Machine-learning estimates, not calculations

Calculations on LaGaO3(120) with a Ce(001) overlayer with surrogate r²SCAN+rVV10 (remark: this method failed a lab check: a work of adhesion's change between two substrates) yield a W_sep of 2.2 J m⁻².
Calculations on a film of rhombohedral KPrO2(10-14) on high-temperature BaSiO3(001) with surrogate r²SCAN+rVV10 yield a W_sep of 0.7 J m⁻².
Calculations on a film of cubic LaMg(100) on rhombohedral perovskite LaCuO3(10-14) with surrogate r²SCAN+rVV10 yield a W_sep of 5.7 J m⁻².
With surrogate r²SCAN+rVV10, we obtain for a film of α-W(100) on cubic BaS(100) (remark: this method failed a lab check: work of separation) a W_sep of 1.4 J m⁻².
With surrogate r²SCAN+rVV10, we obtain for a film of cubic LaSn3(110) on L12-ordered CuAu3(110) a W_sep of 2.5 J m⁻².
Calculations on a film of rhombohedral Y2C(0001) on orthorhombic Ca2Sn(001) with surrogate r²SCAN+rVV10 (remark: this method failed a lab check: work of separation) yield a W_sep of 1.3 J m⁻².
Calculations on Cmcm ZrGe2(010) on Pnnm Pd2B(110) with surrogate r²SCAN+rVV10 yield a W_sep of 2.4 J m⁻².
With surrogate r²SCAN+rVV10, we obtain for a film of orthorhombic PbO(100) on foordite SnNb2O6(100) a W_sep of 0.3 J m⁻².
With surrogate r²SCAN+rVV10, we obtain for a film of orthorhombic RuB2(110) on face-centered cubic Pt(111) a W_sep of 4.4 J m⁻².
Calculations on Fdd2 Y3Ge5(011) on Fd-3m SrPd2(100) with surrogate r²SCAN+rVV10 yield a W_sep of 2.6 J m⁻².
Calculations on a film of cubic BeS(110) on rhombohedral ZnPtF6(01-12) with surrogate r²SCAN+rVV10 yield a W_sep of 0.7 J m⁻².
Calculations on a film of cubic Laves phase LuIr2(100) on kesterite-type Cu2ZnSnS4(100) with surrogate r²SCAN+rVV10 (remark: this method failed a lab check: work of separation) yield a W_sep of 3 J m⁻².
With surrogate r²SCAN+rVV10, we obtain for a film of orthorhombic IrSi(010) on TaN(10-11) [P-6m2] a W_sep of 4.2 J m⁻².
With surrogate r²SCAN+rVV10, we obtain for a film of cubic BAs(110) on rhombohedral NaErS2(10-14) a W_sep of 0.4 J m⁻².
Calculations on a film of cubic LaPb3(111) on cubic Mo3Si(111) with surrogate r²SCAN+rVV10 yield a W_sep of 2.5 J m⁻².
With surrogate r²SCAN+rVV10, we obtain for a film of CaF2-type NiSi2(110) on cubic AgCl(100) (remark: this method failed a lab check: work of separation) a W_sep of 0.9 J m⁻².
With surrogate r²SCAN+rVV10, we obtain for a film of CuAu-type NbIr(100) on cubic YIr2(110) a W_sep of 4.7 J m⁻².
Calculations on a film of cubic Pd3Sn(110) on orthorhombic La2TiO5(100) with surrogate r²SCAN+rVV10 (remark: this method failed a lab check: work of separation) yield a W_sep of 1.5 J m⁻².
With surrogate r²SCAN+rVV10, we obtain for a film of D0a Cu3Al(100) on cubic AuZn(100) a W_sep of 2.7 J m⁻².
With surrogate r²SCAN+rVV10, we obtain for a film of cubic Ca(100) on C49 ZrSi2(010) a W_sep of 2.3 J m⁻².
Calculations on a film of rhombohedral Ni3Se2(10-11) on hexagonal NbAu2(11-20) with surrogate r²SCAN+rVV10 yield a W_sep of 2.1 J m⁻².
Calculations on a film of trigonal Ti3O(0001) on body-centered cubic Mo(110) with surrogate r²SCAN+rVV10 yield a W_sep of 5.6 J m⁻².
Calculations on a film of fcc Cu(100) on trigonal Ti6O(0001) with surrogate r²SCAN+rVV10 yield a W_sep of 4.3 J m⁻².
With surrogate r²SCAN+rVV10, we obtain for P63/mmc Mg(0001) on Pcca BiGaO3(010) (remark: this method failed a lab check: work of separation) a W_sep of 0.5 J m⁻².
With surrogate r²SCAN+rVV10, we obtain for Ta2B(101) with a Ga(010) overlayer (remark: this method has passed no lab check, and failed one on pairs that react) a W_sep of 3.8 J m⁻².
Calculations on a film of cubic TmMg(100) on cubic BN(110) with surrogate r²SCAN+rVV10 (remark: this method failed a lab check: work of separation) yield a W_sep of 2.2 J m⁻².
Calculations on TiSi-terminated Ti5Si3(10−11) with a Ga(010) overlayer with surrogate r²SCAN+rVV10 (remark: this method has passed no lab check, and failed one on pairs that react) yield a W_sep of 2.8 J m⁻².
With surrogate r²SCAN+rVV10, we obtain for a film of enargite-type Cu3PSe4(010) on rhombohedral KLaS2(0001) a W_sep of 0.3 J m⁻².
Calculations on a film of hexagonal AlN(11-20) on rhombohedral LaAlO3(10-14) with surrogate r²SCAN+rVV10 yield a W_sep of 2.1 J m⁻².
With surrogate r²SCAN+rVV10, we obtain for a film of cubic PbSe(100) on cubic GeTe(100) a W_sep of 0.6 J m⁻².
With surrogate r²SCAN+rVV10, we obtain for a film of hexagonal Mg(10-11) on tetragonal MoO2(101) a W_sep of 2 J m⁻².
Calculations on a film of A15 Nb3Au(100) on orthorhombic V6Si5(010) with surrogate r²SCAN+rVV10 yield a W_sep of 4.9 J m⁻².